Values estimated by a neural network for materials that may not exist (not simulated directly):

monoclinic Sr7Zr4Ge2O19 (C2/c, #15), evaluated at temperature T = 300 K by ML-DFT (r2SCAN) -> wavenumber below which vibrational modes carry 50% of the heat current 76 cm^-1
hexagonal barium metaphosphate (P6_3/mcm, #193), evaluated at temperature T = 300 K by ML-DFT (r2SCAN) -> wavenumber below which vibrational modes carry 50% of the heat current 95 cm^-1
LaAlCO (P63mc), at 300 K by ML-DFT (r2SCAN) -> wavenumber below which vibrational modes carry 50% of the heat current 71 cm^-1
GaCaAsO (R-3m), at 300 K by ML-DFT (r2SCAN) -> wavenumber below which vibrational modes carry 50% of the heat current 63 cm^-1
monoclinic CuNiP4O12 (C2/c, #15), evaluated at temperature T = 300 K by ML-DFT (r2SCAN) -> wavenumber below which vibrational modes carry 50% of the heat current 56 cm^-1
K4FeTe3 (Pc), at 300 K by ML-r2SCAN+rVV10 -> wavenumber below which vibrational modes carry 50% of the heat current 23 cm^-1
tetragonal InCoAs2 (P-4m2, #115), evaluated at temperature T = 300 K by ML-r2SCAN+rVV10 -> wavenumber below which vibrational modes carry 50% of the heat current 50 cm^-1
orthorhombic CdLaAgTe2Se (Cmcm, #63), evaluated at temperature T = 300 K by ML-r2SCAN+rVV10 -> wavenumber below which vibrational modes carry 50% of the heat current 25 cm^-1
Rb2MoCl6 (R-3m), at 300 K by ML-r2SCAN+U -> wavenumber below which vibrational modes carry 50% of the heat current 31 cm^-1
Ca4GeTe5 (I4), at 300 K by ML-r2SCAN+rVV10 -> wavenumber below which vibrational modes carry 50% of the heat current 39 cm^-1
LiLaSiS4 (P21), at 300 K by ML-r2SCAN+rVV10 -> wavenumber below which vibrational modes carry 50% of the heat current 36 cm^-1
tetragonal LaMgAsSe (P4/nmm, #129), evaluated at temperature T = 300 K by ML-DFT (r2SCAN) -> wavenumber below which vibrational modes carry 50% of the heat current 63 cm^-1
monoclinic La3CoO6 (P2/m, #10), evaluated at temperature T = 300 K by ML-DFT (r2SCAN) -> wavenumber below which vibrational modes carry 50% of the heat current 49 cm^-1
NbON (P1), at 300 K by ML-DFT (r2SCAN) -> wavenumber below which vibrational modes carry 50% of the heat current 92 cm^-1
monoclinic As6Pb3Se8S4 (P2_1/c, #14), evaluated at temperature T = 300 K by ML-DFT (r2SCAN) -> wavenumber below which vibrational modes carry 50% of the heat current 20 cm^-1
rhombohedral MoSnP3O11 (R-3c, #167), evaluated at temperature T = 300 K by ML-r2SCAN+U -> wavenumber below which vibrational modes carry 50% of the heat current 45 cm^-1
monoclinic SnAl4O7 (C2/c, #15), evaluated at temperature T = 300 K by ML-DFT (r2SCAN) -> wavenumber below which vibrational modes carry 50% of the heat current 58 cm^-1
tetragonal Rb8Nb6O19 (I4/m, #87), evaluated at temperature T = 300 K by ML-DFT (r2SCAN) -> wavenumber below which vibrational modes carry 50% of the heat current 32 cm^-1
rhombohedral NaScSe2 (R-3m, #166), evaluated at temperature T = 300 K by ML-r2SCAN+rVV10 -> wavenumber below which vibrational modes carry 50% of the heat current 82 cm^-1
monoclinic CsNaAgF6 (Cm, #8), evaluated at temperature T = 300 K by ML-DFT (r2SCAN) -> wavenumber below which vibrational modes carry 50% of the heat current 35 cm^-1
monoclinic GaSb3Se6 (P2_1/m, #11), evaluated at temperature T = 300 K by ML-r2SCAN+rVV10 -> wavenumber below which vibrational modes carry 50% of the heat current 25 cm^-1
orthorhombic SrIn2Te2Se2 (Cccm, #66), evaluated at temperature T = 300 K by ML-r2SCAN+rVV10 -> wavenumber below which vibrational modes carry 50% of the heat current 30 cm^-1
hexagonal YSiO3F (P-62c, #190), evaluated at temperature T = 300 K by ML-DFT (r2SCAN) -> wavenumber below which vibrational modes carry 50% of the heat current 66 cm^-1
BaAl2Ir2O8 (P-3), at 300 K by ML-DFT (r2SCAN) -> wavenumber below which vibrational modes carry 50% of the heat current 47 cm^-1
rhombohedral CaMn(NdO3)2 (R-3, #148), evaluated at temperature T = 300 K by ML-r2SCAN+U -> wavenumber below which vibrational modes carry 50% of the heat current 82 cm^-1
tetragonal Ca2MgIn6Se12 (I422, #97), evaluated at temperature T = 300 K by ML-r2SCAN+rVV10 -> wavenumber below which vibrational modes carry 50% of the heat current 30 cm^-1
triclinic InCu2B3Sb2S2O6 (P-1, #2), evaluated at temperature T = 300 K by ML-r2SCAN+rVV10 -> wavenumber below which vibrational modes carry 50% of the heat current 42 cm^-1
orthorhombic CuBTeSe (I2_12_12_1, #24), evaluated at temperature T = 300 K by ML-r2SCAN+rVV10 -> wavenumber below which vibrational modes carry 50% of the heat current 43 cm^-1
melilite-type Ba2ZnGe2O7, evaluated at temperature T = 300 K by ML-DFT (r2SCAN) -> wavenumber below which vibrational modes carry 50% of the heat current 38 cm^-1
triclinic Mg2MnTaO6 (P1, #1), evaluated at temperature T = 300 K by ML-r2SCAN+U -> wavenumber below which vibrational modes carry 50% of the heat current 69 cm^-1
monoclinic Ho3V4AgTeO15 (P2_1/c, #14), evaluated at temperature T = 300 K by ML-r2SCAN+U -> wavenumber below which vibrational modes carry 50% of the heat current 44 cm^-1
Ba2ZnPN (P21/m), at 300 K by ML-DFT (r2SCAN) -> wavenumber below which vibrational modes carry 50% of the heat current 41 cm^-1